Predictions of a model fitted to DFT (not calculations).

When MgTeSe4 in P2_1/c, monoclinic is calculated with ML-r²SCAN shifted to the HSE06 gap, the long-wavelength refractive index is 3.4.

When Ni2MnNaTe2O4 in P-1, triclinic is calculated with ML-r²SCAN+U shifted to the HSE06 gap, the long-wavelength refractive index is 2.9.

We ran ML-r²SCAN+rVV10 shifted to the HSE06 gap on H3O4P in Pna2_1, orthorhombic and found that its long-wavelength refractive index is 1.53.

We ran ML-r²SCAN shifted to the HSE06 gap on MgSc2O4 in Pnma and found that its long-wavelength refractive index is 1.9.

We ran ML-r²SCAN+rVV10 shifted to the HSE06 gap on BiIn2Se4 in P4/nnc and found that its long-wavelength refractive index is 2.9.

We ran ML-r²SCAN+rVV10 shifted to the HSE06 gap on Nb7US16Cl16 in C2/m, monoclinic and found that its long-wavelength refractive index is 2.3.

When Au2RbCs3F6 in R-3, rhombohedral is calculated with ML-r²SCAN+rVV10 shifted to the HSE06 gap, the long-wavelength refractive index is 1.6.

We ran ML-r²SCAN+rVV10 shifted to the HSE06 gap on ReLi2Cl6 in R-3, rhombohedral and found that its long-wavelength refractive index is 1.9.

When Zn(BF4)2 (zinc fluoborate) in C2/c, monoclinic is calculated with ML-r²SCAN+rVV10 shifted to the HSE06 gap, the long-wavelength refractive index is 1.37.

We ran ML-r²SCAN+U+rVV10 shifted to the HSE06 gap on Fe2GeCl8 in C2/m, monoclinic and found that its long-wavelength refractive index is 2.0.

We ran ML-r²SCAN shifted to the HSE06 gap+SOC on CaSiTeO6 in P312, trigonal and found that its long-wavelength refractive index is 1.8.

We ran ML-r²SCAN shifted to the HSE06 gap on Mg12AuSi16P3 in P1, triclinic and found that its long-wavelength refractive index is 3.5.

When C28H12F4N4O2Se2 in P-1, triclinic is calculated with ML-r²SCAN+rVV10 shifted to the HSE06 gap, the long-wavelength refractive index is 2.1.

When Al2Mg2SrFr3F15 in P-3m1, trigonal is calculated with ML-r²SCAN shifted to the HSE06 gap+SOC, the long-wavelength refractive index is 1.50.

We ran ML-r²SCAN shifted to the HSE06 gap on Ni2KS3 in R-3m, rhombohedral and found that its long-wavelength refractive index is 2.9.

We ran ML-r²SCAN shifted to the HSE06 gap+SOC on NaBiS2 (sodium bismuth disulfide) in R-3m, rhombohedral and found that its long-wavelength refractive index is 3.0.

We ran ML-r²SCAN+rVV10 shifted to the HSE06 gap on Ba2OSe in R-3m, rhombohedral and found that its long-wavelength refractive index is 2.1.

We ran ML-r²SCAN+rVV10 shifted to the HSE06 gap on V7K4Fr8H12 in P1, triclinic and found that its long-wavelength refractive index is 2.4.

When C12H16AgNO2Cr in P2_1, monoclinic is calculated with ML-r²SCAN+rVV10 shifted to the HSE06 gap, the long-wavelength refractive index is 1.8.

We ran ML-r²SCAN shifted to the HSE06 gap on Li2Se (dilithium selenide) in Fm-3m, cubic and found that its long-wavelength refractive index is 2.0.

We ran ML-r²SCAN shifted to the HSE06 gap+SOC on Rb13Ca3BiCl22 in P21 and found that its long-wavelength refractive index is 1.6.

We ran ML-r²SCAN shifted to the HSE06 gap on NbP2O7 (niobium(IV) diphosphate) in Pm, monoclinic and found that its long-wavelength refractive index is 1.8.

We ran ML-r²SCAN shifted to the HSE06 gap on NpLi6O6 in R-3m, rhombohedral and found that its long-wavelength refractive index is 1.8.

We ran ML-r²SCAN+U+rVV10 shifted to the HSE06 gap on FeTlRbCl4 in P-1, triclinic and found that its long-wavelength refractive index is 1.8.

When AgHoTe2 in R-3m is calculated with ML-r²SCAN+rVV10 shifted to the HSE06 gap, the long-wavelength refractive index is 3.1.

We ran ML-r²SCAN shifted to the HSE06 gap on Li18At6IN3Cl2 in P-3, trigonal and found that its long-wavelength refractive index is 2.0.

We ran ML-r²SCAN shifted to the HSE06 gap on InB5O10H2 in C2, monoclinic and found that its long-wavelength refractive index is 1.7.

When Mg5Cd2NiO8 in P4/mmm is calculated with ML-r²SCAN+U+rVV10 shifted to the HSE06 gap, the long-wavelength refractive index is 1.9.

When CdCs2Se3 in Cmcm, orthorhombic is calculated with ML-r²SCAN+rVV10 shifted to the HSE06 gap, the long-wavelength refractive index is 2.2.

When PdTi15Sn4O40 in P-1 is calculated with ML-r²SCAN shifted to the HSE06 gap, the long-wavelength refractive index is 2.4.

We ran ML-r²SCAN+rVV10 shifted to the HSE06 gap on Al2SiTe in P-4m2, tetragonal and found that its long-wavelength refractive index is 3.1.

When ReWScBa4O12 in R3m, rhombohedral is calculated with ML-r²SCAN shifted to the HSE06 gap, the long-wavelength refractive index is 2.2.